Estimates, from a fitted model

# ML-estimated Debye temperature [K]; ML-estimated bulk modulus [GPa]; ML-estimated highest optical phonon frequency [wavenumbers]
TaSe0.8S1.2: 215, 49.3, 380
TbGa3Bi4O12 (R32): 308, 92, 740
Pd3O2: 286, 173, 540
NdTa: 174, 73, 140
Ga2Ag2Bi2Se2O5: 244, 69, 580
DyGaGe: 295, 80, 240
TeSi: 222, 31.6, 360
Sm3Mn: 171, 39.9, 150
tetragonal CaGe3Pt (No. 107): 263, 93, 250
LiIrN2: 409, 160, 690
SnAgLa: 246, 62, 170
cubic Ru3.9Ge0.1 (No. 223): 531, 321, 270
Cd0.84Al0.16O: 359, 150, 570
AuGaAl0.95Ge0.05: 246, 107, 250
NaSn2Ru2: 246, 81, 280
MnTaScVSe: 322, 115, 320
GdGeIr: 275, 138, 250
VGe4: 416, 109, 280
FeTe1.96Se0.04 (Pnnm): 347, 90, 270
cubic Bi0.042Sb0.798Ir0.9Se (No. 198): 301, 146, 250
Ir0.5684Hf0.0116Rh0.36Se2 (Pa-3): 238, 121, 260
Cs0.2K0.8Ni2Se2: 191, 36.5, 270
Bi2Ir0.5Rh0.5: 197, 96, 190
Rb3LaSi3H2O10: 340, 48.5, 1700
Ti2Al3: 580, 109, 350
TlNiF3: 323, 82, 420
TaFe2Te2: 199, 51, 290
TmScSn: 276, 70, 220
LaPFeO0.91F0.09: 360, 98, 520
rhombohedral VGeTe3 (No. 148): 195, 36.7, 330
Cs3Al2P3O12: 350, 39.2, 1200
CuSbPbSe0.7S2.3: 201, 36.3, 320